Surrogate-model predictions

* Bi(0001) (R-3m) deposited on Ti3O(10-10) (P-31c): ML-r²SCAN+rVV10 work of separation 2.05 J/m²
* NiSi(001) (Pnma) deposited on NiSi2(111) (Fm-3m): ML-r²SCAN+rVV10 work of separation 2.59 J/m²
* Bi2OS2(001) (P4/nmm) deposited on Na2O(110) (Fm-3m): ML-r²SCAN+rVV10 work of separation 0.56 J/m²
* CuTe(001) (Pmmn) deposited on Ho(0001) (P63/mmc): ML-r²SCAN+rVV10 work of separation 1.92 J/m²
* ThIr5(0001) (P6/mmm) deposited on Na(111) (Im-3m): ML-r²SCAN+rVV10 work of separation 2.34 J/m²
* SrPd5(10-10) (P6/mmm) deposited on ZrNi3(0001) (P63/mmc): ML-r²SCAN+rVV10 work of separation 3.95 J/m²
* P63mc Ru7B3(0001) on Imm2 Cu2GeTe3(101): ML-r²SCAN+rVV10 work of separation 3.08 J/m²
* TaB(010) (Cmcm) deposited on TiNb3O6(10-11) (R-3): ML-r²SCAN+rVV10 (remark: this method failed a lab check: work of separation) work of separation 2.38 J/m²
* MnAs(10-10) (P63/mmc) deposited on CuInSe2(103) (I-42d): ML-r²SCAN+rVV10 (remark: this method failed a lab check: work of separation) work of separation 1.08 J/m²
* SiB3(010) (Imma) deposited on CrSi2(10-10) (P6222): ML-r²SCAN+rVV10 work of separation 3.08 J/m²
* CaCN2(01-12) (R-3m) deposited on Lu2WO6(100) (P2/c): ML-r²SCAN+rVV10 work of separation 0.97 J/m²
* KF(100) (Fm-3m) deposited on DyCl3(001) (Cmcm): ML-r²SCAN+rVV10 work of separation 0.14 J/m²
* La(0001) (P63/mmc) deposited on CuAl2(101) (I4/mcm): ML-r²SCAN+rVV10 work of separation 2.5 J/m²
* I4/mmm NbPd3(112) on R-3c RhF3(0001): ML-r²SCAN+rVV10 (remark: this method failed a lab check: work of separation) work of separation 2.75 J/m²
* AlInAs2(100) (P-4m2) [zincblende (110)] deposited on ZrCoBi(100) (F-43m): ML-r²SCAN+rVV10 work of separation 1.48 J/m²
* ScNi2(111) (Fd-3m) deposited on KNdS2(0001) (R-3m): ML-r²SCAN+rVV10 (remark: this method failed a lab check: work of separation) work of separation 0.52 J/m²
* Co2Al9(101) (P21/c) deposited on HfSe2(0001) (P-3m1): ML-r²SCAN+rVV10 (remark: this method failed a lab check: work of separation) work of separation 0.95 J/m²
* WO3(001) (P4/nmm) deposited on Cu2CdSnS4(001) (I-42m): ML-r²SCAN+rVV10 work of separation 0.43 J/m²
* P-6m2 WN(10-10) on P4/mmm FePt(100): ML-r²SCAN+rVV10 work of separation 2.92 J/m²
* film of Al(111) on Sc2Si2O7(110): ML-r²SCAN+rVV10 (remark: this method failed a lab check: a work of adhesion's change between two substrates) work of separation 0.74 J/m²
* Ga(010) on BaO(110) (rock salt structure): ML-r²SCAN+rVV10 (remark: this method failed a lab check: a work of adhesion's change between two substrates) work of separation 1.29 J/m²
* RuAl(110) (Pm-3m) deposited on SrAgP(10-10) (P63/mmc): ML-r²SCAN+rVV10 (remark: this method failed a lab check: work of separation) work of separation 1.68 J/m²
* Co(10-11) (P63/mmc) deposited on Cr3Si(100) (Pm-3n): ML-r²SCAN+rVV10 work of separation 4.92 J/m²
* CoGa3(100) (P42/mnm) deposited on Ti8C5(01-12) (R-3m): ML-r²SCAN+rVV10 work of separation 3.16 J/m²